At the ML-r2SCAN + spin-orbit coupling level, Ag2MoSe4 (space group I-42m) shows a VB spin splitting of 0.44 meV.
At the ML-DFT-r2SCAN level, orthorhombic Au2PtSr5 (space group C222, #21) shows a Re εr at 633 nm wavelength of -8.5.
At the ML-DFT-r2SCAN level, cubic AlCr3 (space group Pm-3n, #223) shows a 44 component of the elastic stiffness tensor in Voigt notation of 77.1 GPa.
According to ML-r2SCAN+U+rVV10, hexagonal Cl9Mo2Tl3 (space group P63/mmc, #194) has a phonon band centre of 142 1/cm.
According to ML-DFT-r2SCAN, monoclinic FLaS2 (space group C2/m, #12) has a 33 component of the elastic stiffness tensor in Voigt notation of 85 GPa.
At the ML-DFT-r2SCAN level, Ta3Al8Ga6Te18Ir6 (space group Cmmm) shows a characteristic Debye temperature Θ of 242 K.
At the ML-r2SCAN+U level, orthorhombic AlCoNa4O5 (space group Cmcm, #63) shows an estimated direct band gap deformation potential ∂Eg,dir/∂ln V of -0.12 eV.
At the ML-DFT-r2SCAN level, monoclinic HgIr2NbSeTiZn3 (space group C2, #5) shows a 12 component of the elastic stiffness tensor in Voigt notation of 85 GPa.
According to ML-r2SCAN+rVV10, cubic As5Ga7Se3 (space group P213, #198) has a zero-point energy correction of 32.1 meV atom⁻¹.
According to ML-r2SCAN + spin-orbit coupling, Rb2K3AuN2 (space group P63/mmc) has a valence-band linear Rashba/Dresselhaus spin-splitting coefficient of 0.0000 eV Å.
According to ML-r2SCAN+rVV10, GeF4 (space group I-43m) has a density of states effective mass of holes of 22.0 m_e.
According to ML-DFT-r2SCAN, BaCaBiSbO6 (space group P-1) has a combined IR intensity of all vibrational modes of 9792 km/mol.
According to ML-r2SCAN+rVV10, monoclinic Ba2Sb3Sr2 (space group C2/m, #12) has a gap to the next-higher conduction band of 0.38 eV.
At the ML-DFT-r2SCAN level, La2Si9Ag3As6Pd (space group P1) shows a 13 component of the elastic stiffness tensor in Voigt notation of 53 GPa.
According to ML-DFT-r2SCAN, orthorhombic AuNb2Pd (space group Cmmm, #65) has a first (lowest) plasmon energy of 12.4 eV.
At the ML-DFT-r2SCAN level, BaIn2O4 (space group P4122) shows a frequency of the highest polar LO mode of 629 1/cm.